Surrogate-model predictions

When the chromium-oxygen pair (Cr$_{\mathrm{i}}$–O$_{\mathrm{i}}$) in monoclinic ZrO$_{2}$ is calculated with ML-estimated HSE06, the E$_{b}$ (positive means attraction) for neutral pair from neutral constituents is 3.08 eV.
We ran ML-predicted HSE06 on chromium interstitial migration in In$_{2}$O$_{3}$ in No. 206 (bixbyite, 2+ charge state) and found that its migration barrier is 1.03 eV.